# Properties predicted by machine learning for possibly hypothetical materials (not simulated directly)

Ca2PtIrS2 (No. 47) by ML-r2SCAN → average acoustic velocity 2.46 km s⁻¹
Ti2Ga3 (No. 64) by ML-r2SCAN → average acoustic velocity 3.73 km s⁻¹
VTe3O9 (No. 9) by ML-r²SCAN+U → average acoustic velocity 2.54 km s⁻¹
Zn2Cd2Pt4Se2S3O3 (Pbcm) by ML-r2SCAN → average acoustic velocity 2.08 km s⁻¹
ordered Sn0.5Ge0.5S2 (No. 140) by ML-r2SCAN → average acoustic velocity 2.35 km s⁻¹
Sr2CuFeO3Se (No. 129) by ML-r2SCAN → average acoustic velocity 3.34 km s⁻¹
InGaSnO6 (No. 163) by ML-r2SCAN → average acoustic velocity 3.76 km s⁻¹
Ca2RhPt3As4 (No. 115) by ML-r2SCAN → average acoustic velocity 1.64 km s⁻¹
K3InSe3 (P21/c) by ML-r²SCAN+rVV10 → average acoustic velocity 1.66 km s⁻¹
Pb(XeF2)5(AsF6)2 (No. 69) by ML-r2SCAN → average acoustic velocity 1.45 km s⁻¹
ordered NiSn0.4Ge0.6P2 (No. 176) by ML-r2SCAN → average acoustic velocity 3.71 km s⁻¹
BaAu5In (No. 119) by ML-r2SCAN → average acoustic velocity 1.36 km s⁻¹
Y2Ru2Sn (C2/c) by ML-r2SCAN → average acoustic velocity 2.53 km s⁻¹
GeMnSi2Te4 (No. 42) by ML-r²SCAN+rVV10 → average acoustic velocity 2.19 km s⁻¹
Ba2TiIrO8 (No. 65) by ML-r²SCAN+U → average acoustic velocity 2.95 km s⁻¹
MgCu3Sb4 (R3) by ML-r2SCAN → average acoustic velocity 1.78 km s⁻¹
Y3AuC2 (P63/mmc) by ML-r2SCAN → average acoustic velocity 2.96 km s⁻¹
tetragonal CePdAl3 by ML-r2SCAN → average acoustic velocity 3.17 km s⁻¹
Sc8MnRu2 (No. 12) by ML-r2SCAN → average acoustic velocity 2.79 km s⁻¹
Mg12Zn3Pt3Rh (Fmmm) by ML-r2SCAN → average acoustic velocity 2.54 km s⁻¹
LaMgRhBi2 (No. 129) by ML-r2SCAN → average acoustic velocity 1.81 km s⁻¹
Mn2Ru3Al (Cmmm) by ML-r2SCAN → average acoustic velocity 4.03 km s⁻¹
Nb2CuNi2Se7 (P4/nmm) by ML-r2SCAN → average acoustic velocity 2.15 km s⁻¹
Co2Zr7O16 (R-3) by ML-r2SCAN → average acoustic velocity 4.20 km s⁻¹
La2ZnPd2 (No. 12) by ML-r2SCAN → average acoustic velocity 1.65 km s⁻¹
Ca4Y5Zr11Co2 (No. 12) by ML-r2SCAN → average acoustic velocity 2.68 km s⁻¹
MnRh4Ca3 (No. 47) by ML-r2SCAN → average acoustic velocity 2.76 km s⁻¹
ZnAl4VO8 (No. 160) by ML-r²SCAN+U → average acoustic velocity 5.31 km s⁻¹
ordered CuGa0.5Al0.5S2 (No. 121) by ML-r²SCAN+rVV10 → average acoustic velocity 3.43 km s⁻¹
Sc3AgRh2 (No. 123) by ML-r2SCAN → average acoustic velocity 2.87 km s⁻¹
ScCoGa2 (P4/mmm) by ML-r2SCAN → average acoustic velocity 3.43 km s⁻¹
Cs2NaGdHF5 (No. 107) by ML-r2SCAN → average acoustic velocity 2.17 km s⁻¹